ML-HSE06+SOC predicts that the interface of ZnO with In0.0625Al0.0625Ga0.875N on a (10−10) ZnO substrate (remark: this method failed a lab check) has a valence band step from In0.0625Al0.0625Ga0.875N to ZnO of 0.01 eV.
ML-DFT-PBEsol gives SnNi64Mg3Ca8 (space group No. 115) an electrical resistivity at 300 K of 16.0 uOhm cm.
ML-HSE06+D3 predicts that TlAl3O3(OH)5F (space group Cm) has an estimated band-gap energy of 4.18 eV.
ML-r2SCAN+rVV10 predicts that MgCaSrAsP (space group No. 36) has an average electron effective mass of 0.39 mₑ.
ML-DFT-HSE06 predicts that TaZn2Y2N5 (space group No. 6) has an estimated band-gap energy of 1.85 eV.
ML-r2SCAN+rVV10 predicts that C4H12BN (space group No. 2) has an average electron effective mass of 1.54 mₑ.
ML-DFT-r2SCAN gives the In2PtPd8(31-2) surface (space group No. 12) a work function Φ of 4.92 eV.
ML-r2SCAN+rVV10 with HSE06 band edges predicts that a Br atom occupying a Se lattice site (BrSe) in Ni2P2Se6 (space group No. 14) (at the defect's most favorable μ limit) (remark: further charges may be stable) has a formation energy with the Fermi level at midgap of 1.51 eV.
ML-DFT-r2SCAN predicts that a-Zr0.67Bi0.25Hf0.08O1.875 (remark: a learned potential made the glass) has a static dielectric constant ε0 of 24.9.
ML-DFT-r2SCAN gives IrPtBaO6 (space group No. 149) a hole effective mass mp* of 5.3 mₑ.
ML-DFT-r2SCAN predicts that Fe3ThC (space group No. 221) has an estimated band-gap energy of 0.00 eV.
ML-DFT-r2SCAN predicts that Ba2RuO6 (space group Fm-3m) has an average electron effective mass of 1.53 mₑ.
ML-DFT-r2SCAN predicts that a crystalline Nb3ZrN4/a-ZrO2 stack, with 2 O/nm² at the interface (remark: a learned potential made the glass) has a rigid work of separation of 4.15 J/m².
ML-r2SCAN+rVV10 predicts that a CuZn(110) contact to 1L-ZrNCl has an unrelaxed W_sep of 0.28 J/m².
ML-HSE06+SOC predicts that Si0.59375Ge0.40625/Ge on Si0.75Ge0.25(110) (remark: this method failed a lab check) has a valence band step from Ge to Si0.59375Ge0.40625 of -0.64 eV.
ML-r2SCAN+rVV10 with HSE06 band edges predicts that Bi2O3(−101) with a CuAu(101) overlayer has an Ec − EF at the interface of 1.65 eV.